{"compound": "C2/m Ni3Sn4(100) on Pmn21 AgCu2PS4(010)", "method": "ML-r²SCAN+rVV10 with HSE06 band edges", "remark": "this method failed a lab check", "ΦBn [eV]": 1.54}
{"compound": "hexagonal YSi2(10-10) contact on SrF2(111)", "method": "ML-r²SCAN+rVV10 with HSE06 band edges", "remark": "this method failed a lab check", "ΦBn [eV]": 3.01}
{"compound": "MoC(10-10) contact on Ca3SiO(001)", "method": "ML-r²SCAN+rVV10 with HSE06 band edges", "remark": "this method failed a lab check", "ΦBn [eV]": 0.75}
{"compound": "Ru5Si3(010) contact on SrZnO2(101)", "method": "ML-r²SCAN+rVV10 with HSE06 band edges", "remark": "this method failed a lab check", "ΦBn [eV]": 1.12}
{"compound": "P213 CoSi(100) on I-42d MgGeAs2(100)", "method": "ML-r²SCAN+rVV10 with HSE06 band edges", "remark": "this method failed a lab check", "ΦBn [eV]": 0.99}
{"compound": "Cu3Au(110) contact on MgNb2O6(010)", "method": "ML-r²SCAN+rVV10 with HSE06 band edges", "remark": "this method failed a lab check", "ΦBn [eV]": 1.12}
{"compound": "Zr5Te4(100) contact on SrSnO3(010)", "method": "ML-r²SCAN+rVV10 with HSE06 band edges", "remark": "this method failed a lab check", "ΦBn [eV]": -0.08}
{"compound": "ScAs(100) contact on MgCN2(01-12)", "method": "ML-r²SCAN+rVV10 with HSE06 band edges", "remark": "this method failed a lab check", "ΦBn [eV]": 2.29}
{"compound": "Fm-3m Au(100) on Pnma SrV2O6(101)", "method": "ML-r²SCAN+rVV10 with HSE06 band edges", "remark": "this method failed a lab check", "ΦBn [eV]": 0.84}
{"compound": "HfTe3(001) contact on MgV2O6(10-1), fit 4", "method": "ML-r²SCAN+rVV10 with HSE06 band edges", "remark": "this method failed a lab check", "ΦBn [eV]": 0.69}
{"compound": "ThRh3(110) contact on MnSe(100)", "method": "ML-r²SCAN+rVV10 with HSE06 band edges", "remark": "this method failed a lab check", "ΦBn [eV]": 1.36}
{"compound": "Fm-3m Au(111) on P63/mmc Li3As(10-11)", "method": "ML-r²SCAN+rVV10 with HSE06 band edges", "remark": "this method failed a lab check", "ΦBn [eV]": 0.45}
{"compound": "Mo(100) contact on InGaZnO4(11-20)", "method": "ML-r²SCAN+rVV10 with HSE06 band edges", "remark": "this method failed a lab check", "ΦBn [eV]": -0.06}
{"compound": "HfRu(111) contact on BaGa2O4(0001) [P6322]", "method": "ML-r²SCAN+rVV10 with HSE06 band edges", "remark": "this method failed a lab check", "ΦBn [eV]": 0.39}
{"compound": "I41md NbP(101) on F-43m LiZnP(110)", "method": "ML-r²SCAN+rVV10 with HSE06 band edges", "remark": "this method failed a lab check", "ΦBn [eV]": 0.85}
{"compound": "Au(111) contact on K2Se(111)", "method": "ML-r²SCAN+rVV10 with HSE06 band edges", "remark": "this method failed a lab check", "ΦBn [eV]": 1.95}
{"compound": "Pm-3m LaB6(111) on P-4m2 AlInAs2(112) [zincblende (110)]", "method": "ML-r²SCAN+rVV10 with HSE06 band edges", "remark": "this method failed a lab check", "ΦBn [eV]": 0.59}
{"compound": "P-6m2 WN(10-12) on P21/c Ba3P14(011)", "method": "ML-r²SCAN+rVV10 with HSE06 band edges", "remark": "this method failed a lab check", "ΦBn [eV]": 1.21}
{"compound": "ScSb(100) contact on NdCuS2(001)", "method": "ML-r²SCAN+rVV10 with HSE06 band edges", "remark": "this method failed a lab check; 4f levels left out", "ΦBn [eV]": 0.72}
{"compound": "In(101) contact on CaP(10-10)", "method": "ML-r²SCAN+rVV10 with HSE06 band edges", "remark": "this method failed a lab check", "ΦBn [eV]": 0.34}
{"compound": "Cr2AlC(0001) contact on GdAlO3(110), fit 2", "method": "ML-r²SCAN+rVV10 with HSE06 band edges", "remark": "this method failed a lab check; 4f levels left out", "ΦBn [eV]": 2.86}
{"compound": "NiGe(101) contact on Sr2Nb2O7(010), fit 2", "method": "ML-r²SCAN+rVV10 with HSE06 band edges", "remark": "this method failed a lab check", "ΦBn [eV]": 0.16}
{"compound": "Pnma Cr3C2(001) on I4/mmm Sr2ZnN2(001)", "method": "ML-r²SCAN+rVV10 with HSE06 band edges", "remark": "this method failed a lab check", "ΦBn [eV]": 0.53}
{"compound": "Ti3AlN(110) contact on Ba2ZnSb2(010)", "method": "ML-r²SCAN+rVV10 with HSE06 band edges", "remark": "this method failed a lab check", "ΦBn [eV]": 0.13}
{"compound": "Sn(100) contact on Zr3GeO8(103)", "method": "ML-r²SCAN+rVV10 with HSE06 band edges", "remark": "this method failed a lab check", "ΦBn [eV]": 2.08}
{"compound": "Ti2N(210) contact on ZnSiN2(010)", "method": "ML-r²SCAN+rVV10 with HSE06 band edges", "remark": "this method failed a lab check", "ΦBn [eV]": 1.95}
{"compound": "Fm-3m Pd(100) on Pnma YScO3(001)", "method": "ML-r²SCAN+rVV10 with HSE06 band edges", "remark": "this method failed a lab check", "ΦBn [eV]": 3.77}
{"compound": "P-3m1 Sb2Te(0001) on Cccm SrGa2Te4(110), fit 2", "method": "ML-r²SCAN+rVV10 with HSE06 band edges", "remark": "this method failed a lab check", "ΦBn [eV]": 0.08}
{"compound": "Pm-3m VRh3(110) on Ima2 Ca2Al2O5(010)", "method": "ML-r²SCAN+rVV10 with HSE06 band edges", "remark": "this method failed a lab check", "ΦBn [eV]": 1.95}
{"compound": "Mo(100) contact on cubic ZnS(110)", "method": "ML-r²SCAN+rVV10 with HSE06 band edges", "remark": "this method failed a lab check", "ΦBn [eV]": 1.19}
{"compound": "monoclinic MoTe2(001) contact on RbSmS2(10-14)", "method": "ML-r²SCAN+rVV10 with HSE06 band edges", "remark": "this method failed a lab check; 4f levels left out", "ΦBn [eV]": 2.24}
{"compound": "CuTe(001) contact on RuP2(001)", "method": "ML-r²SCAN+rVV10 with HSE06 band edges", "remark": "this method failed a lab check", "ΦBn [eV]": 0.60}